# ML estimates for known or invented materials (not calculations)

tetragonal Pt5Cu4 (I4/mmm, #139), (301) facet by ML-RPBE → RPBE adsorption energy of OOH 3.7 eV
monoclinic AgMg2ScS4 (P2/m, #10), (31-1) facet by ML-r²SCAN → H adsorption energy (r2SCAN) 1.0 eV
LuAgGe (P-62m), (11-21) surface by ML-BEEF-vdW, on RPBE's structures → OOH adsorption energy (BEEF-vdW) 1.7 eV
SrLaPtAs2 (C2/m), (100) surface by ML-RPBE → RPBE adsorption energy of CO -0.7 eV
orthorhombic YPt3O6 (Cmmm, #65), (021) facet by ML-RPBE → RPBE ΔE_ads(*O) 1.9 eV
orthorhombic MgRh3 (Pmmn, #59), (010) facet by an ML model of the study of adsorption in HSE06 (starting from r2SCAN+rVV10's structures) → ΔE_ads(CO) at the HSE06 level -2.3 eV
tetragonal RaHfO3 (I4/mcm, #140), (001) facet by an ML model of the study of adsorption in HSE06 (starting from r2SCAN's structures) → ΔE_ads(CO) at the HSE06 level -0.6 eV
tetragonal W5Sb4 (I4/m, #87), (100) facet by ML-RPBE → RPBE ΔE_ads(*S) -0.9 eV
cubic Hf2V2O7 (Fd-3m, #227), (111) facet by ML-RPBE → RPBE ΔE_ads(*Cl) -1.3 eV
BaAg2GeAs (I4mm), (100) surface by ML-r²SCAN → H adsorption energy (r2SCAN) -0.2 eV
Ca2GeS4 (P21), (100) surface by ML-r²SCAN → E_ads of NH3 (r2SCAN) -1.1 eV
WGa4 (Im-3m), (111) surface by ML-BEEF-vdW, on RPBE's structures → CO adsorption energy (BEEF-vdW) -1.6 eV
orthorhombic CaNiSn (Pnma, #62), (101) facet by ML-r²SCAN → F adsorption energy (r2SCAN) -2.4 eV
orthorhombic Tl3VSe2S2 (Fmm2, #42), (010) facet by ML-BEEF-vdW, on RPBE's structures → H adsorption energy (BEEF-vdW) 0.7 eV
rhombohedral Sr2Mn3Ag (R-3m, #166), (0001) facet by ML-RPBE → RPBE ΔE_ads(*H) -0.4 eV
tetragonal MgCu14Pt (P4/mmm, #123), (101) facet by ML-RPBE → RPBE ΔE_ads(*H) -0.3 eV
As (Fm-3m), (111) surface by ML-RPBE → RPBE adsorption energy of OH 0.4 eV
tetragonal Cr5Se4 (I4/m, #87), (110) facet by ML-RPBE → RPBE ΔE_ads(*C) 3.4 eV
tetragonal GeMoO4 (I41md, #109), (100) facet by ML-RPBE → RPBE adsorption energy of OH -0.5 eV
monoclinic Zr8Al7Sb (Cm, #8), (001) facet by ML-BEEF-vdW, on RPBE's structures → HCOO adsorption energy (BEEF-vdW) -3.0 eV
Tl5O6 (C2/m), (10-1) surface by ML-RPBE → RPBE adsorption energy of CH3 0.4 eV
tetragonal SmMgSi (I4/mmm, #139), (001) facet by an ML model of the study of adsorption in HSE06+D4 (starting from r2SCAN's structures) → ΔE_H* (HSE06+D4) -0.1 eV
monoclinic Sc4TiO8 (C2/m, #12), (20-1) facet by ML-r²SCAN → Cl adsorption energy (r2SCAN) 0.5 eV
orthorhombic La3ZnSn2 (Cmcm, #63), (130) facet by ML-RPBE → RPBE adsorption energy of COOH -1.8 eV
orthorhombic Hf2ZnN (Cmcm, #63), (001) facet by an ML model of the study of adsorption in HSE06 (starting from r2SCAN's structures) → hybrid-DFT (HSE06) adsorption energy for *H -0.9 eV
trigonal Pd2Pa5Cr2N6 (P3m1, #156), (0001) facet by ML-r²SCAN → H adsorption energy (r2SCAN) -0.4 eV
Pd2PtBi2Sb (P63/mmc), (10-13) surface by ML-RPBE → RPBE adsorption energy of CO -0.8 eV
cubic Ag2ZnSn (Fm-3m, #225), (100) facet by ML-r²SCAN → E_ads of CO (r2SCAN) -0.2 eV
orthorhombic ZnSi (Immm, #71), (001) facet by ML-RPBE → RPBE ΔE_ads(*H) 0.3 eV
rhombohedral NpMo6S8 (R-3, #148), (11-20) facet by an ML model of the study of adsorption in HSE06 (starting from r2SCAN+rVV10's structures) → hybrid-DFT (HSE06) adsorption energy for *H 0.1 eV
orthorhombic Nb4U3 (Cmmm, #65), (100) facet by an ML model of the study of adsorption in HSE06 (starting from r2SCAN+rVV10's structures) → ΔE_ads(CO) at the HSE06 level -2.7 eV
monoclinic Pd9Hf20S30 (C2/m, #12), (100) facet by ML-r²SCAN → E_ads of H2O (r2SCAN) -1.0 eV